Machine-learning estimates, not calculations

ML-estimated r2SCAN+rVV10 run on Fm-3m Au(100) on R-3m RbNdSe2(10-14) (remark: this method failed a lab check: work of separation) finished: work of separation = 0.9 J/m²
ML-estimated r2SCAN+rVV10 run on Ru(101̄0) [P6₃/mmc] covered by Mo₂C(101) [Pbcn] finished: work of separation = 4.8 J/m²
ML-estimated r2SCAN+rVV10 run on P4/mmm TiAl(101) on Pnma TiSi(210) finished: work of separation = 3.1 J/m²
ML-estimated r2SCAN+rVV10 run on SbI₃(0001) [R3̄] covered by TiTe₂(0001) [P3̄m1] (remark: this method failed a lab check: work of separation) finished: work of separation = 0.2 J/m²